Surrogate-model predictions

Crystal  Space group  Case  Method  Result
beta-Ga2O3  C2/m  S on O's site next to Sb on Ga's site  ML-HSE06  binding energy (positive if they attract) (S_O(+2) + Sb_Ga(+2) → S_O–Sb_Ga(+4)) -1.22 eV
SiC  -  +1 state of Na_C–V_C pair, 4H  surrogate r2SCAN  hopping barrier for long-range diffusion 4.06 eV
GaSb  -  interstitially diffusing Mn [0], zinc-blende  ML-r2SCAN  migration barrier 0.35 eV
monoclinic ZrO2  P21/c  Al_Zr-Re_Zr pair  estimated HSE06  binding energy (positive if they attract) (between neutral defects) 3.12 eV